{"compound": "Ga3 Rh2", "space_group": "Cmcm", "system": "(001) facet", "method": "ML-DFT-r2SCAN", "work function [eV]": 4.46}
{"compound": "Cl1 F1 O2 Sb2", "space_group": "P-1", "system": "(100) facet", "method": "ML-r2SCAN+rVV10", "surface energy [J/m²]": 0.22}
{"compound": "Fe11 Mn2 O20", "space_group": "P1", "method": "ML-r2SCAN+U", "hole mass [m_e]": 6.4}
{"compound": "Ga1 Mn2 Si1", "space_group": "Cmcm", "method": "ML-DFT-r2SCAN", "shear modulus [GPa]": 72}
{"compound": "F4 H2 Zn1", "space_group": "R3m", "method": "ML-DFT-r2SCAN", "static permittivity": 5.84}
{"compound": "As1 P3 Ru1", "space_group": "P1", "method": "ML-DFT-r2SCAN", "energy of formation [eV per atom]": -0.44}
{"compound": "K2 Pd1 S12 Si5", "space_group": "C2/m", "method": "ML-r2SCAN+rVV10", "estimated band gap [eV]": 1.75}
{"compound": "monolayer SnSe2 on VN(100)", "method": "ML-r2SCAN+rVV10", "unrelaxed work of separation [J/m²]": 0.88}
{"compound": "Nd2Zr3BrClO8", "space_group": "P21/c", "system": "temperature: 300", "method": "ML-DFT-r2SCAN", "mean lattice thermal conductivity with one isotope of each element at 300 K by the Boltzmann equation in r2SCAN [W/(m K)]": 2.76}
{"compound": "Be1 Bi1 Li1", "space_group": "C2/c", "method": "ML-r2SCAN+rVV10", "estimated band gap [eV]": 0.69}
{"compound": "C17H15BrOS", "space_group": "P21", "method": "ML-r2SCAN+rVV10", "shear modulus [GPa]": 4.73}
{"compound": "Cr1 Cs1 F1 O3", "space_group": "Cc", "method": "ML-rev-vdW-DF2", "energy of formation [eV per atom]": -2.13}
{"compound": "double-layer AlTe", "method": "ML-r2SCAN+rVV10", "remark": "this method failed a lab check", "work of separation [J/m²]": 0.215}
{"compound": "O2 Ti1", "space_group": "Pbcn", "system": "interstitial H atom", "method": "an ML model of the study of a defect (r2SCAN, against HSE06's band edges)", "remark": "further charges may be stable", "defect's formation energy in mid-gap, under the growth that favours it [eV]": -0.19}
{"compound": "Ba1 Ga1 Ta6", "space_group": "P4/mmm", "method": "ML-DFT-r2SCAN", "plasma frequency [eV]": 3.57}
{"compound": "orthorhombic TiSi (210)/hexagonal WN (0001) stack, fit 2", "method": "ML-r2SCAN+rVV10", "remark": "this method failed a lab check", "work of separation [J/m²]": 4.99}
{"compound": "P-3m1 Sb2Te(0001) on Aem2 Bi2TeO5(100)", "method": "ML-r2SCAN+rVV10", "remark": "this method failed a lab check", "work of separation [J/m²]": 0.28}
{"compound": "cobalt-zirconium-silicon-boron glass (44 at.% Co, 18 at.% Zr, 22 at.% Si and 16 at.% B)", "method": "ML-DFT-r2SCAN", "remark": "a learned potential made the glass", "formation energy [eV/atom]": -0.35}
{"compound": "Pr2MoO6", "space_group": "I41/acd", "method": "ML-r2SCANh", "electronic permittivity": 3.99}
{"compound": "Cu (001) bonded to HfGeO4 (112)", "method": "ML-r2SCAN+rVV10 with HSE06 band edges", "electron barrier [eV]": 2.85}
{"compound": "Sr3Tc electrode on amorphous ZrO2", "method": "ML-DFT-r2SCAN", "remark": "a learned potential made the glass; this method failed a lab check", "effective work function [eV]": 3.54}
{"compound": "Nb3Ga contact to InAlAs2 (001)", "method": "ML-r2SCAN with HSE06 band edges", "remark": "this method failed a lab check", "electron barrier [eV]": 0.54}
{"compound": "amorphous Pb24Nb8S8Se60", "method": "ML-r2SCAN+rVV10", "remark": "a learned potential made the glass", "Young's modulus [GPa]": 21.8}
{"compound": "Ag1 Al1 Cu2 Te4", "space_group": "I-42m", "system": "Cu(i) migration, ion charge: 1, path: the easiest", "method": "ML-r2SCAN+rVV10 on a learned potential's paths", "migration barrier [eV]": 0.19}
{"compound": "S3 Sr1 Te1", "space_group": "Pnma", "system": "(011) facet, from the bulk band edges", "method": "ML-r2SCAN+rVV10", "ionization potential [eV]": 5.31}
{"compound": "B1 Ca2 N8 Nb1 Zr3", "space_group": "R3", "system": "neutral N-site vacancy, N-rich regime", "method": "ML-DFT-r2SCAN", "defect formation energy [eV]": 2.48}
{"compound": "amorphous Si49Al42B9 oxynitride with 14% N", "method": "ML-r2SCAN+rVV10", "remark": "a learned potential made the glass", "formation energy [eV/atom]": -2.69}
{"compound": "Cd1 Cr1 K2 O6", "space_group": "I4/mmm", "method": "ML-r2SCAN+U", "hole mass [m_e]": 3.5}
{"compound": "Mn2 W1 Zn1", "space_group": "C2/m", "method": "ML-DFT-r2SCAN", "shear modulus [GPa]": 71}
{"compound": "amorphous B0.868N0.132:H (62 at.% H, 2.896 g/cm3)", "method": "ML-r2SCAN+rVV10", "remark": "a learned potential made the glass", "formation energy [eV/atom]": 0.02}
{"compound": "Ga5 Ge2 Sr4", "space_group": "P2/m", "method": "ML-DFT-r2SCAN", "energy of formation [eV per atom]": -0.50}
{"compound": "α-Cr", "system": "dilute W impurity", "method": "ML-DFT-r2SCAN", "heat of solution from its element [eV]": 0.78}